Machine-learning estimates, not calculations

estimated r2SCAN+rVV10 predicts that a film of ferroelectric orthorhombic HfO2 (110) on BaZnF4 (010) has a work of separation of 1.2 J/m².
estimated r2SCAN+rVV10 predicts that Cmcm BaPd(111) on Fm-3m Al(100) has a work of separation of 2.01 J/m².
estimated r2SCAN+rVV10 gives a film of SrSn (111) on Rb3AuO (110) (remark: this method failed a lab check: work of separation) a work of separation of 0.56 J/m².
estimated r2SCAN+rVV10 gives R-3m Bi4Se3(0001) on P63mc CdS(0001)A (remark: this method failed a lab check: work of separation) a work of separation of 0.38 J/m².
estimated r2SCAN+rVV10 predicts that a film of ZrMo2 (111) on InBO3 (10-11) (remark: this method failed a lab check: work of separation) has a work of separation of 2.7 J/m².
estimated r2SCAN+rVV10 predicts that a film of Sr3Sn2O7 (100) on orthorhombic CsPbBr3 (010) has a work of separation of 0.85 J/m².
estimated r2SCAN+rVV10 predicts that Bi (0001) on a B2O3 (01−11) substrate (remark: this method failed a lab check: a work of adhesion's change between two substrates) has a work of separation of 0.2 J/m².
estimated r2SCAN+rVV10 gives a film of NiAl (110) on Ti5Te4 (110) a work of separation of 1.09 J/m².